compound, space group, method, result
rhombohedral Fe2CoGeO6, "R3, rhombohedral", ML-r2SCAN+U, bulk modulus B 206 GPa
C13Ge12BrN3O4, C2/c, ML-r2SCAN+rVV10, effective mass of holes 1.36 m0